Surrogate-model predictions

Within surrogate r2SCAN+rVV10, NaBiO3(0001) on top of ScPO4(110) is found to have a W_sep of 0.52 J/m^2.
NbIr(100) on top of ZrS(001) was studied in surrogate r2SCAN+rVV10, where its W_sep equals 2.27 J/m^2.
InSb(100) on top of BaSe(100) was studied in surrogate r2SCAN+rVV10, where its W_sep equals 0.57 J/m^2.
Within surrogate r2SCAN+rVV10, Nb3Pt(110) on top of YAg(100) is found to have a W_sep of 3.98 J/m^2.